Estimated by a model fitted to DFT

crystal  symmetry  case  method  remark  result
wurtzite GaN  P63mc  V_Ga-V_Ga complex  estimated HSE06  shallow levels aren't counted  transition level above valence band (-2/-3) 2.5 eV
rutile SnO2  -  Hf on Sn's site next to In on Sn's site  estimated HSE06  -  charge-neutral pair binding energy 0.33 eV
A-La2O3  -  V_O-C_i pair  ML-HSE06  -  binding energy (positive if they attract) (v_O(0) + C_i(-2) → v_O–C_i(-2)) 0.9 eV
monoclinic ZrO2  P21/c  Cl_O-Cu_Zr complex  ML-predicted HSE06  -  complex binding energy for total charge -1 1.98 eV
diamond  -  Ge_C substitutional defect immediately neighbouring Pd occupying one C site  ML-estimated HSE06  -  fixed-charge binding energy (q = -1) -0.29 eV
low quartz (SiO2)  -  complex of a Ca_Si substitution and interstitial O  ML-predicted HSE06  -  charge-conserving binding energy for Ca_Si(+1) + O_i(0) → Ca_Si–O_i(+1) 2.71 eV
SiC  F-43m  O_Si with a neighbouring V_Si carrying total charge -2, 3C  estimated r2SCAN  -  energy barrier for diffusion (excluding formation) 4.93 eV
zinc-blende GaAs  -  Na at a Ga site beside a Ga_As substitution  estimated HSE06  -  binding energy (attraction positive) for Ga_As(+1) + Na_Ga(-1) → Ga_As–Na_Ga(0) 1.37 eV
2H-WS2  P63/mmc  Sc on the W sublattice next to interstitial C  estimated HSE06  -  charge-neutral pair binding energy 2.95 eV
theta-Al2O3  -  lithium atom at an interstitial site beside the aluminum vacancy  surrogate HSE06  -  binding energy (positive if they attract) (Fermi level at the valence band's top) 0.14 eV
crystalline InGaZnO4, with Ga and Zn ordered in rows  -  nearest-neighbour configuration of the Ca_Ga substitutional defect and the Be-on-In substitution  ML-HSE06  shallow levels aren't counted  ε(+1/0) referenced to the valence band edge 0.45 eV
Ag  Fm-3m  In_Ag with a neighbouring V_Ag, fcc  ML-estimated r2SCAN  -  activation energy for migration 0.68 eV